Estimates, from a fitted model

Columns: ML-estimated modulus of compression [GPa]; ML-estimated Young's modulus [GPa]
K4Si2Te5, 16 21.6
RbH2, 11 19.4
Ru7C3 (Pbca), 310 310
NdFeAsO0.89F0.11, 100 122
ScB2Ge2, 120 196
SrSi2SnO6 (C2/c), 72 101
Ce2.9Tm0.1ScO0.87, 53 74
Zn0.9Fe0.1Se, 62 70
Co3P0.1Te0.9, 100 109
F0.08C0.92O2, 12 16.5
HBSi3O8 (P-1), 60 113
BaTi8Ga2Mo6S24, 80 104
Dy2Ti2S7, 90 101
V0.49Al0.51, 130 183
Mn2MoW, 210 253
Nd2Mn4O11, 150 175